# A fitted model's guesses for known or invented materials

ML-r²SCAN+U gives CaNiO₇P₂ (space group C2) a ρ of 3.56 g/cm3. ML-r2SCAN predicts that Cr2Ge7OF2 (space group Cm) has a density of states at the Fermi level of 0.126 per eV per atom. ML-r²SCAN+U gives the lanthanum tungsten oxide LaWO₄ (space group C2/c) a real refractive index (589 nm) of 2.34. ML-r2SCAN gives ordered Sr₀.₅Ca₀.₅ThO₃ (space group P3̄) an α_e of 3.07. ML-r2SCAN gives Ba6AlN5 (space group Pnn2) a Young's modulus of elasticity of 41.2 GPa. ML-r²SCAN+rVV10 predicts that Pbcn Mo2C(010) on F-43m CuBr(100) has an interfacial dipole shift of -0.58 eV. ML-r2SCAN predicts that H₂ILaO₂ (space group P2₁/m) has a predicted slope of the minimum direct gap vs. ln(V/V_0) of -1.61 eV. ML-r2SCAN predicts that Y2MgCu4Si3 (space group P-4m2) has a R at the reflectance dip of 41.2 %. ML-r²SCAN+U predicts that the strontium manganese oxide Sr₅MnO₆ (space group C2/m) (T = 300 K) has a percentage contribution of four-phonon processes to the scattering of heat-carrying phonons of 24.2. ML-r2SCAN gives C₂NScTi₂ (space group I4/mmm) a ρ of 4.66 g/cm3. ML-r2SCAN gives the magnesium iridium gallium boride Mg₂Ir₅GaB₂ (space group P4/mbm) an imaginary part of the dielectric constant due to interband transitions at 1.25 eV of 13.9. ML-r²SCAN+rVV10 shifted to the HSE06 gap predicts that C₁₂H₁₈BrN₄O₃Re (space group P1̄) has an absorption coefficient at 589 nm from direct transitions of 0.0 per μm. ML-r2SCAN predicts that LaLi₃O₁₂Sc₄Y₂ (space group P1) (T = 300 K) has a percentage contribution of four-phonon processes to the scattering of heat-carrying phonons of 10.9. ML-r²SCAN+rVV10 gives Cl₃F₃NiO₂Te (space group Cm) a cohesion energy of 3.24 eV per atom. ML-r2SCAN gives AsAu₂CoS₄ (space group I4̄) a hole eff. mass (c direction) of 1.09 mₑ. ML-r2SCAN predicts that the silver calcium fluoride Ag₄CaF₁₀ (space group I4/m) has a ρ of 5.35 g/cm3. ML-r2SCAN predicts that ScMg₂Pd intermetallic (space group F4̄3m) has a Young's modulus of elasticity of 75 GPa. ML-HSE06 predicts that Cs₃InMnO₂S₂ (space group P1̄) has a predicted smallest direct gap of 3.10 eV. ML-r2SCAN predicts that IrGa₂W intermetallic (space group Cmcm) has a spectral extent of optical hyperbolicity of 0.000 eV. ML-r2SCAN predicts that ScTaZn₆ intermetallic (space group P6̄m2) has a reflectance at 450 nm of 47.9 %. ML-r²SCAN shifted to the HSE06 gap gives CaMgOTe (space group P21/m) a direct-transition absorption onset at α = 10 × 10⁴ cm⁻¹ of 3.97 eV. ML-r2SCAN gives Ca3Nd3Si4 (space group Amm2) a ρ_0λ along the best axis of 41.4 ×10⁻¹⁶ Ω m². ML-r2SCAN gives Tb18CuAl5 (space group Im-3m) an imaginary part of the dielectric constant due to interband transitions at 3 eV of 10.4. ML-r2SCAN predicts that barium digermanate (BaGe₂O₅) (space group Pbam) has an infrared intensity sum of 5708 km/mol.